The following values are all machine-learning estimates of the named functional's results, rather than calculations or measurements. Some random noise has been added.

Note on the In_Si–Nb_i center in 4H-SiC: binding energy Eb (positive = bound) for neutral defects with ML-predicted HSE is about 2.86 eV.
For reference, the ML-predicted r²SCAN segregation energy (minimum dopant energy over interface sites minus its energy within the semiconductor) for S on a host lattice site at the Si(001) face beneath a layer of Rh3Se8 (remark: an idealized interface) is -3.1 eV.
What does ML-predicted r²SCAN give for the relaxed separation work of the Bi(0001)/CoSi2(110) interface after the addition of 10.0 atoms of H per square nanometre (remark: not checked against measurements)? about 0.1 J m⁻².
Note on the Zn–Se complex (Zn_i–Se_O) in bixbyite In2O3: binding energy (positive if they attract) (between neutral defects) with ML-predicted HSE is -0.06 eV.
For an extra Ru atom between lattice sites at the boundary between Si(001) and a film of NbRh3 (relaxed from COD 1539040) (remark: an idealized interface), the segregation energy (energy change on moving the dopant from inside the semiconductor to its most stable interface site) at the ML-predicted r²SCAN level of theory is -2.2 eV.
ML-predicted r²SCAN puts the energy of segregation (dopant at the optimal interface site minus dopant in the semiconductor) for the Zn-on-Ge substitution where amorphous Ho0.7Si0.3O1.41N0.16 meets Ge(001) (remark: an idealized interface; a learned potential made the glass) at 0.4 eV.
In this work, the work of separation after relaxation for the Os(0001)/Pt-terminated PtCoO2(0001) stack with 8.3 atoms of F per square nanometre between the layers (remark: not checked against measurements) at the ML-predicted r²SCAN level is 2.1 J m⁻².
Next is Cr_In-Vac_In in cubic In2O3, where ML-predicted HSE puts the Eb (isolated defects minus complex) for neutral pair from neutral constituents at 2.4 eV.
In ML-predicted HSE, the binding energy (positive if they attract) (between neutral defects) associated with the V_{F}-Ag_{Ca} associate in calcium difluoride (Fm-3m) is about 5.0 eV.
Q: What is the ML-predicted HSE binding energy (positive if they attract) (between neutral defects) for Fe on Mg's site next to Zr on Mg's site in MgO (Fm-3m)? A: about 1.5 eV.
Q: What is the ML-predicted r2SCAN+rVV10 relaxed interfacial work of separation for TiN(001) on rock salt-structured TaN(110) with H impurities at 9.2e14 cm⁻² trapped beneath the film (remark: this method has passed no lab check, and failed one on pairs that react)? A: 1.0 J m⁻².
For one Au atom in an interstitial position in the interfacial region of NiGa/Ge(001) (remark: an idealized interface), the interface segregation energy at the ML-predicted r²SCAN level of theory is about -2.2 eV.
Q: What is the ML-predicted r²SCAN segregation energy for a single Pd interstitial placed at the Sb-on-Ge(001) interface (remark: an idealized interface)? A: -0.8 eV.
The table lists the ML-predicted r2SCAN+rVV10 relaxed work of separation (impurity left on the energetically preferred surface) for Pt(001)/LiNbO3(11-20) with N impurities at 2.4e14 cm⁻² between film and substrate (remark: this method failed a lab check: a work of adhesion's change between two substrates) as 0.8 J m⁻².
Q: What is the ML-predicted r²SCAN interfacial dopant segregation energy for an interstitial Sc atom at the junction of Hf and Si(001) (remark: an idealized interface)? A: -2.26 eV.
[ML-predicted r²SCAN] The dopant segregation energy (positive if the dopant prefers the semiconductor interior to every interface site) for the Nb/SiGe(110) interface with Ga substituting for Si (remark: an idealized interface) is -0.5 eV.
Evaluating the Eb (neutral defects, > 0 is attractive) for Cu on Zn's site next to interstitial B in wurtzite ZnO (P63mc) with ML-predicted HSE gives 3.3 eV.
Based on ML-predicted HSE, the E_b (neutral defects, positive if bound) for the Nb-Mo pair (Nb(Ge)–Moᵢ) in diamond-cubic germanium is estimated at 1.7 eV.
